# Approximate values from a learned model for materials that may not exist (not simulated directly)

ML-r2SCAN+rVV10 run on Tl(0001)/Pd2Si(10−11) interface (remark: this method failed a lab check) finished: work of separation W_sep = 1.56 J m-2
ML-r2SCAN+rVV10 run on Ba5Y2O2 in P4/mmm, no. 123, neutral missing Ba atom (V_Ba), Ba-rich regime finished: formation energy E_f = 0.94 eV